tetragonal Ga₂SiTe₅ (P4₃)
functional: ML-r²SCAN, over all directions
CBM effective mass: 0.47 m₀

triclinic Gd₃BiO₇ (gadolinium bismuth oxide) (P1̄)
functional: ML-r²SCANh
total (electronic + ionic) dielectric constant: 20.6

Tc in Cu at 400 K
functional: ML-r2SCAN
Gibbs energy of GB segregation: -0.31 eV

stannite SnBeCu₂S₄, Cl-for-S substitution (ClS)
functional: ML-r²SCAN with HSE06 band edges
remark: further charges may be stable
E(+1/0) - E_VBM: 0.80 eV

orthorhombic Ba₂Ga₆O₁₁ (barium gallium oxide) (Pnnm), K-for-Ba substitution (KBa)
functional: ML-r²SCAN with HSE06 band edges
remark: further charges may be stable
E(0/-1) - E_VBM: 1.23 eV

amorphous Al79Hf21 oxynitride with 41% N
functional: ML-r²SCAN+rVV10
remark: a learned potential made the glass
energy of formation: -2.49 eV atom⁻¹

Sm2C2Te (C2/c)
functional: ML-HSE06
formation energy from the elements: -0.87 eV atom⁻¹

TaFeTe₄ in bilayer form
functional: ML-r²SCAN+rVV10
remark: this method failed a lab check
work of adhesion (Wad): 0.360 J m-2